## amorphous Te0.55Ge0.25As0.2
an ML model of a learned potential results
ρ: 5.2 g/cm^3

## melt-quenched amorphous S-Ga-Ge (14 at.% Ga and 13 at.% Ge, balance S)
an ML model of a learned potential results
ρ: 2.6 g/cm^3